Predictions of a model fitted to DFT for possibly hypothetical materials (not simulated directly).

## tetragonal Nd3ScO6 [P-4m2, #115]
ML-HSE06, on the structure from r2SCAN results
clamped-ion dielectric permittivity ε(∞): 3.84

## triclinic K2ZnGe2O8·2H2O [P-1, #2], (-121) facet, from the bulk band edges
ML-HSE06 hybrid DFT results
ionization energy: 7.30 eV